Learned estimates of DFT results (not calculations):

When Hf₂Zr₅TlC₆Bi [P3m1] is calculated with ML-DFT-HSE06, the predicted bandgap is 0.0 eV.

When CuAg₆Ge₂Au₂ [Pm] is calculated with ML-DFT-HSE06, the predicted bandgap is 0.0 eV.

We ran ML-DFT-HSE06 on C7H7NO6Sr [R3] and found that its predicted bandgap is 5.4 eV.

When Ga₂OsHo₂ [C2/m] is calculated with ML-DFT-HSE06 (remark: 4f levels left out), the predicted bandgap is 0.0 eV.